{"compound": "amorphous germanium-arsenic-tellurium-selenium (37 at.% Ge, 6 at.% As, 38 at.% Te and 19 at.% Se)", "method": "ML-r2SCAN+D3", "remark": "a learned potential made the glass", "estimated gap without tail states [eV]": 1.07}
{"compound": "a-Si28.7Mg12.3O37.8N21.2", "method": "ML-DFT-HSE06", "remark": "a learned potential made the glass", "estimated gap with tail states [eV]": 4.31}
{"compound": "a-Al17.7Si16.9Y3.6Ta2O38.3N21.6", "method": "ML-DFT-HSE06", "remark": "a learned potential made the glass", "estimated gap with tail states [eV]": 4.16}
{"compound": "a-La23.1Si13.5Y3.2O47.5N12.6", "method": "ML-DFT-HSE06", "remark": "a learned potential made the glass", "estimated gap with tail states [eV]": 4.15}
{"compound": "amorphous silicon-tellurium-sulfur (13 at.% Si, 8 at.% Te and 79 at.% S)", "method": "ML-r2SCAN+D3", "remark": "a learned potential made the glass", "estimated gap without tail states [eV]": 2.05}
{"compound": "a-Si18.3Y11.8Al8.5Ti2O35.6N23.7", "method": "ML-DFT-r2SCAN", "remark": "a learned potential made the glass", "estimated gap with tail states [eV]": 2.66}
{"compound": "a-Si31.3Y7.3O36.8N24.5", "method": "ML-DFT-HSE06", "remark": "a learned potential made the glass", "estimated gap with tail states [eV]": 4.47}
{"compound": "a-Ta19.4Si9.9Y2.6O59.9N8.2", "method": "ML-DFT-HSE06", "remark": "a learned potential made the glass", "estimated gap with tail states [eV]": 4.00}
{"compound": "amorphous As86La11Ti3 oxynitride with 35% N", "method": "ML-DFT-HSE06", "remark": "a learned potential made the glass", "estimated gap with tail states [eV]": 3.20}
{"compound": "amorphous Si57Al31Y12 oxynitride with 19% N", "method": "ML-DFT-HSE06", "remark": "a learned potential made the glass", "estimated gap with tail states [eV]": 4.74}
{"compound": "amorphous silicon-antimony-tellurium-selenium (19 at.% Si, 12 at.% Sb, 58 at.% Te and 11 at.% Se)", "method": "ML-r2SCAN+D3", "remark": "a learned potential made the glass", "estimated gap without tail states [eV]": 1.29}
{"compound": "a-Sc19.4Si17.2O63.4", "method": "ML-DFT-r2SCAN", "remark": "a learned potential made the glass", "estimated gap with tail states [eV]": 4.27}
{"compound": "amorphous Si77Al14Ti9 oxide", "method": "ML-DFT-r2SCAN", "remark": "a learned potential made the glass", "estimated gap with tail states [eV]": 3.42}
{"compound": "amorphous germanium-antimony-tellurium-selenium (6 at.% Ge, 5 at.% Sb, 68 at.% Te and 21 at.% Se)", "method": "ML-r2SCAN+D3", "remark": "a learned potential made the glass", "estimated gap without tail states [eV]": 0.97}
{"compound": "a-Si23.9Y7.7Al3.5O64.8", "method": "ML-DFT-HSE06", "remark": "a learned potential made the glass", "estimated gap with tail states [eV]": 5.87}
{"compound": "amorphous S97Ti3 oxynitride with 14% N", "method": "ML-DFT-HSE06", "remark": "a learned potential made the glass", "estimated gap with tail states [eV]": 3.97}
{"compound": "amorphous Al72Mg23Y5 oxide", "method": "ML-DFT-r2SCAN", "remark": "a learned potential made the glass", "estimated gap with tail states [eV]": 3.96}
{"compound": "a-Sc23.8Ta8.3Mg5.7O62.2", "method": "ML-DFT-HSE06", "remark": "a learned potential made the glass", "estimated gap with tail states [eV]": 4.96}
{"compound": "a-Ge22.1Al13.5O64.4", "method": "ML-DFT-HSE06", "remark": "a learned potential made the glass", "estimated gap with tail states [eV]": 4.72}
{"compound": "amorphous Cr45Si44Sr11 oxide", "method": "ML-DFT-r2SCAN", "remark": "a learned potential made the glass", "estimated gap with tail states [eV]": 2.68}
{"compound": "amorphous Ge17Ga11S72", "method": "ML-DFT-HSE06", "remark": "a learned potential made the glass", "estimated gap without tail states [eV]": 2.73}
{"compound": "amorphous silicon-arsenic-antimony-tellurium (49 at.% Si, 27 at.% As, 20 at.% Sb and 4 at.% Te)", "method": "ML-r2SCAN+D3", "remark": "a learned potential made the glass", "estimated gap without tail states [eV]": 1.35}
{"compound": "amorphous La56Si23Y16Ti5 oxynitride with 31% N", "method": "ML-DFT-HSE06", "remark": "a learned potential made the glass", "estimated gap with tail states [eV]": 3.67}
{"compound": "amorphous As62Sc38 oxynitride with 19% N", "method": "ML-DFT-HSE06", "remark": "a learned potential made the glass", "estimated gap with tail states [eV]": 3.84}